Provenance: each value below was estimated by a machine-learned model emulating the named method, and none was calculated or measured. Some random noise has been added.

If you need the relaxed separation energy per unit area for the Pt(111)-on-InTaO$_4$($\bar{1}$11) interface carrying C at a coverage of 0.45 ML (remark: not checked against measurements), ML-r²SCAN gives 0.55 J m-2.
Here the interfacial work of separation (both surfaces relaxed, impurity retained by the one that binds it more strongly) for a layer of Rh(111) on a substrate of CaCO$_3$(10$\bar{1}$4) with 2/3 ML of H sandwiched between them (remark: this method failed a lab check: a work of adhesion's change between two substrates) is given by ML-r2SCAN+rVV10 as 0.5 J m-2.
The work of separation after relaxation obtained with ML-r2SCAN+rVV10 for the interface between Pd(111) and Pt-terminated PtCoO$_2$(0001) containing O at a coverage of 0.86 ML (remark: this method has passed no lab check, and failed one on pairs that react) is about 3.31 J m-2.
The interfacial work of separation (both surfaces relaxed, impurity retained by the one that binds it more strongly) that ML-r²SCAN assigns to the Ni(111)/α-silicon nitride-structured Si$_3$N$_4$(0001) interface with 7.7 atoms/nm² of H (remark: not checked against measurements) is 1.33 J m-2.
For Ni(001)/Mg-terminated KMgF$_3$(001) with S at an areal density of 3.8 nm^-2 between film and substrate (remark: this method failed a lab check: a work of adhesion's change between two substrates), we find the ML-r2SCAN+rVV10 relaxed work of adhesion to be 0.41 J m-2.
Result for Rh(111) bonded to LiNbO$_3$(11$\bar{2}$0) with B at a dose of 4.1e14 cm^-2 in between (remark: this method failed a lab check: a work of adhesion's change between two substrates), ML-r2SCAN+rVV10 level, film-substrate work of separation (including relaxation, with the impurity remaining on the surface where it is more stable): 1.6 J m-2.
Within the ML-r2SCAN+rVV10 approximation, the film-substrate work of separation (including relaxation, with the impurity remaining on the surface where it is more stable) for Nb(110) on HfSiO$_4$(101) with 8.0 atoms of Mg per square nanometre between them (remark: this method failed a lab check: a work of adhesion's change between two substrates) takes the value 1.9 J m-2.
Entry for the Cr(110)/NbN(110) stack with F at a coverage of 0.62 ML between the layers (remark: not checked against measurements): ML-r²SCAN relaxed interfacial work of separation = 1.1 J m-2.
With the ML-r²SCAN functional, the impurity-modified work of separation for the Ir(001)-on-Pd$_2$Si(10$\bar{1}$1) interface carrying 9.4e14 S atoms per square centimetre (remark: not checked against measurements) works out to 0.7 J m-2.
